These notes report only estimates from a machine-learned model of what the named methods would give, not calculations or measurements. Some random noise has been added.

Property: work of separation (relaxed, with the impurity staying on whichever surface gives the lower energy); system: Rh (111) in contact with CoSi (001) across an interface containing titanium at 4.2 atoms per nm² (remark: not checked against measurements); ML-predicted r2SCAN meta-GGA value: 3.3 J/m2.
The ML-predicted r2SCAN meta-GGA result for the relaxed adhesion energy (work per area to split the interface, minimized over which surface keeps the impurity) of the Sn (100)/4H-type SiC (11-20) boundary decorated with 1.0e15 sulfur atoms per square centimetre (remark: not checked against measurements) is 0.0 J/m2.
For a system consisting of selenium substituting for Si at the boundary between Si (001) and a film of a-Hf₀.₆Mg₀.₄O₁.₆ (remark: an idealized interface; a learned potential made the glass), the ML-predicted r2SCAN meta-GGA segregation energy is -0.8 eV.
Entry for a complex of one vacancy and four S on adjoining lattice sites in Ge (germanium) with interstitial carbon attached: ML-predicted HSE06 hybrid DFT sequential binding energy (energy with which the preformed neutral cluster holds one further neutral interstitial) = 1.11 eV.
With ML-predicted HSE06 hybrid DFT, the E$_{bind}$ for neutral defects (energy cost of separating the pair) for an interstitial lithium atom adjacent to an interstitial hydrogen atom in alpha-GaN is about 1.20 eV.
In the ML-predicted r2SCAN meta-GGA description of carbon at a site normally held by Si at the plane of contact between TaC (rock salt) and SiGe (110) (remark: an idealized interface), the dopant segregation energy is -1.9 eV.
The binding energy (positive if they attract) (between neutral defects) that ML-predicted HSE06 hybrid DFT assigns to a vacancy of Ga next to Re on Zn's site in InGaZnO4 (P2/m, an ordered alloy) is 5.29 eV.
Next is the In (101)-on-NaF (001) interface carrying 0.67 ML of aluminum (remark: this method failed a lab check: a work of adhesion's change between two substrates), where ML-predicted r²SCAN+rVV10 puts the relaxed work of separation (cost per unit area of detaching the film, with the impurity on the more favourable face) at 0.5 J/m2.
Turning to Rh (111) in contact with Li₂CO₃ (001) across an interface containing hydrogen impurities at 6.1e14 cm⁻² (remark: this method failed a lab check: a work of adhesion's change between two substrates), the ML-predicted r²SCAN+rVV10 work of separation amounts to 0.5 J/m2.
